ScPdMg intermetallic (F-43m)
functional: ML-DFT (r2SCAN)
atomization energy per atom with SOC: 3.8 eV/atom

La9Ti3Ag4Sn4 intermetallic (C2/m)
functional: ML-DFT (r2SCAN)
atomization energy per atom with SOC: 4.1 eV/atom

Mn2In5CoAu6 intermetallic (P1)
functional: ML-DFT (r2SCAN)
atomization energy per atom with SOC: 3.3 eV/atom

chromium hafnium phosphide (CrHf2P2) (P4/mbm)
functional: ML-DFT (r2SCAN)
atomization energy per atom with SOC: 5.5 eV/atom

Rb2Sc2Sb2S (Pca21)
functional: ML-r2SCAN+rVV10
atomization energy per atom with SOC: 3.8 eV/atom

Ga3BiSbAsSe10 (I-4)
functional: ML-r2SCAN+rVV10
atomization energy per atom with SOC: 3.1 eV/atom

rubidium yttrium sulfide (Rb5YS6) (C2/m)
functional: ML-r2SCAN+rVV10
atomization energy per atom with SOC: 3.6 eV/atom

thallium tin sulfide (Tl2SnS2) (P-3m1)
functional: ML-r2SCAN+rVV10
atomization energy per atom with SOC: 2.9 eV/atom

CaBaMg4Au2 (P-6m2)
functional: ML-DFT (r2SCAN)
atomization energy per atom with SOC: 2.7 eV/atom

Y5Sc4Rh4 intermetallic (I4/m)
functional: ML-DFT (r2SCAN)
atomization energy per atom with SOC: 5.0 eV/atom

Zr8Rh2Pd (Cm)
functional: ML-DFT (r2SCAN)
atomization energy per atom with SOC: 5.8 eV/atom

Co3Cu13 intermetallic (Amm2)
functional: ML-DFT (r2SCAN)
atomization energy per atom with SOC: 4.0 eV/atom

PdPtCuZn intermetallic (Pmmm)
functional: ML-DFT (r2SCAN)
atomization energy per atom with SOC: 4.1 eV/atom

Hf5Mn4Al intermetallic (P4/mmm)
functional: ML-DFT (r2SCAN)
atomization energy per atom with SOC: 4.8 eV/atom

lanthanum platinum germanide (La2Pt6Ge) (C2/m)
functional: ML-DFT (r2SCAN)
atomization energy per atom with SOC: 5.7 eV/atom

Sc2Pd3Al9 (C2/c)
functional: ML-DFT (r2SCAN)
atomization energy per atom with SOC: 4.5 eV/atom